Surrogate-model predictions

ML-predicted HSE06 run on β-Ga2O3, single P atom replacing Ga as a nearest neighbour of Al substituting for Ga finished: fixed-charge binding energy for Al_Ga(0) + P_Ga(0) → Al_Ga–P_Ga(0) = 0.04 eV
surrogate HSE06 run on α-Al2O3, Fe replacing an Al atom paired with an extra, interstitial Be atom finished: fixed-charge binding energy (q = -2) = 1.06 eV